# Neural-network predictions

- amorphous Hf67Si33: ML-DFT-r2SCAN (remark: a learned potential made the glass; the modulus is about 15% above a fully relaxed glass's) tensile modulus 145 GPa
- amorphous 51.2SiO2·14Y2O3·26.8MgO·7.9Sc2O3: ML-DFT-r2SCAN (remark: a learned potential made the glass) estimated band gap Eg including band-tail states 4.48 eV
- amorphous Sc2O3 on GaN: ML-r2SCAN with hybrid band edges (remark: a learned potential made the glass; this method failed a lab check) electron injection barrier 1.66 eV
- BiSiTe3 [#162], H interstitial (H_i), in the growth that favours it most: ML-r2SCAN+rVV10 with HSE06 band edges (remark: further charges may be stable) formation energy (EF = Eg/2) 1.52 eV
- amorphous 97SiO2·3MgO: ML-r2SCAN+rVV10 (remark: a learned potential made the glass) formation energy -2.97 eV/atom
- In0.25Al0.125Ga0.625As/ZnxCd1−xSe (x = 0.75) on GaAs(110): ML-HSE06 with spin–orbit coupling (remark: this method failed a lab check) electron barrier from In0.25Al0.125Ga0.625As into Zn0.75Cd0.25Se -0.08 eV
- a-HfSiO4 with a largely disordered Sc3Pt overlayer: ML-DFT-r2SCAN (remark: a learned potential made the glass) unrelaxed work of separation 3.59 J/m^2
- tetragonal CdAs2 (100) grown on α-W (110): ML-r2SCAN+rVV10 (remark: this method failed a lab check) work of separation 2.71 J/m^2
- Te7SeO16 [#32], (001) slab, from the bulk band edges: ML-r2SCAN+rVV10 ionization potential 6.74 eV
- Na2Ag2B2O5 [#63], at 300 K: ML-DFT-r2SCAN isotopically pure κph 1.59 W/m-K
- TiSbO2 [#33]: ML-DFT-r2SCAN formation energy -2.26 eV/atom
- Sr3La2O6 [#139], (101) slab, from the bulk band edges: ML-DFT-r2SCAN ionization potential 3.96 eV
- Ca2P2O7 [#2], Ca diffusion via vacancies, ion charge: 2, path: the easiest: ML-r2SCAN on a learned potential's paths migration energy ΔEm 1.61 eV
- SrPr2Sc2O7 [P21]: ML-DFT-HSE06 (remark: 4f levels left out) estimated Eg 5.62 eV
- Ag2SnSe2S [#36]: ML-evGW0 estimated Eg 0.82 eV
- hexagonal Zr (10-10)/rhombohedral CuInO2 (01-12) Schottky contact: ML-r2SCAN+rVV10 with HSE06 band edges (remark: this method failed a lab check) n-type Schottky barrier height 0.11 eV